Surrogate-model predictions

According to estimated r²SCAN+rVV10, PtSe2 (0001) with a CuAl2 (211) overlayer has an interface separation energy of 0.85 J/m².
According to estimated r²SCAN+rVV10, Ra (110) with a TaN (10-11) (P-62m) overlayer has an interface separation energy of 1.39 J/m².
At the estimated r²SCAN+rVV10 level, Fm-3m Co2FeAl(110) on Cc Cu2GeSe3(010) (remark: this method failed a lab check: work of separation) shows an interface separation energy of 2.13 J/m².
At the estimated r²SCAN+rVV10 level, LiTaO3 (11-20) with a Ta (110) overlayer (remark: this method failed a lab check: work of separation) shows an interface separation energy of 2.43 J/m².
According to estimated r²SCAN+rVV10, trigonal SiO2 (01-11) with an YZn (100) overlayer (remark: this method failed a lab check: work of separation) has an interface separation energy of 2.62 J/m².
At the estimated r²SCAN+rVV10 level, Cr (110) with a LaMg2 (111) overlayer shows an interface separation energy of 2.51 J/m².
At the estimated r²SCAN+rVV10 level, MoB2 (01-12) with a Mo2GaC (0001) overlayer shows an interface separation energy of 4.53 J/m².
According to estimated r²SCAN+rVV10, CuZn (110) on CaTiO3 (100) (remark: this method failed a lab check: a work of adhesion's change between two substrates) has a work of interfacial separation per unit area of 0.91 J/m².